Surrogate-model predictions

* beta-carborundum, interstitial vanadium next to interstitial Ni: ML-predicted HSE association energy (isolated defects minus complex) for Fermi level at the conduction band minimum 0.83 eV
* ferroelectric orthorhombic hafnium dioxide, W–Ti complex (W_Hf–Ti_Hf): ML-predicted HSE association energy (isolated defects minus complex) for (Ti_Hf–W_Hf)³⁺ formed from Ti_Hf¹⁺ + W_Hf²⁺ 0.04 eV
* wurtzite GaN in P63mc, O on N's site next to Sr on Ga's site: surrogate HSE association energy (isolated defects minus complex) for neutral defects 3.82 eV